Machine-learning estimates, not calculations

Fm-3m ScSb (100)/F-43m NiMnSb (111) by ML-r2SCAN+rVV10 -> work of separation W_sep 1.83 J m-2
Pm-3m NdZn (110)/R-3m RbErO₂ (10-14) by ML-r2SCAN+rVV10 (remark: this method failed a lab check: work of separation) -> work of separation W_sep 1.2 J m-2
Pmn2₁ Cu₂ZnSiS₄ (010)/Fm-3m Li₂Se (111) by ML-r2SCAN+rVV10 -> work of separation W_sep 0.33 J m-2
Fm-3m LaSb(100) on I4/mmm In(110) by ML-r2SCAN+rVV10 -> work of separation W_sep 0.91 J m-2
P6₃/mmc Ru (0001)/C2/m Nb₆C₅ (021) by ML-r2SCAN+rVV10 -> work of separation W_sep 4.13 J m-2
I-42d CaGeN₂ (110)/I4/mmm KAgO (110) by ML-r2SCAN+rVV10 -> work of separation W_sep 0.71 J m-2
RuAl(110) on Zr-ended SrZrO3(101) (orthorhombic perovskite structure) by ML-r2SCAN+rVV10 (remark: this method failed a lab check: a work of adhesion's change between two substrates) -> work of separation W_sep 1.53 J m-2
Fm-3m Au (111)/I4/mcm Nb₅Ge₃ (211) by ML-r2SCAN+rVV10 -> work of separation W_sep 3.07 J m-2